Cu2GeCS2 (Imm2) by ML-HSE06 with spin-orbit coupling where it matters, averaged at 300 K, over all directions -> avg. mh* at the HSE06 level 0.56 mₑ
film of hexagonal Dy (10-10) on tetragonal CuAlS2 (101) by ML-r2SCAN+rVV10 (remark: this method failed a lab check) -> ideal work of separation (W_sep) 2.23 J m⁻²
Sc2Cr3Ge4 (Pnma) by ML-r2SCAN -> shear elastic modulus 74 GPa
V3Pt on diamond(111) by ML-r2SCAN with HSE06 band edges (remark: this method failed a lab check) -> φBn 3.82 eV